Estimates from a network trained on simulations for materials that may not exist (not calculations).

* C2/m BiSe2(100)/Pnma YScO3(110) heterointerface, coincidence cell 4: ML-r²SCAN+rVV10 with HSE06 band edges Ev(film) - Ev(substrate) 2.04 eV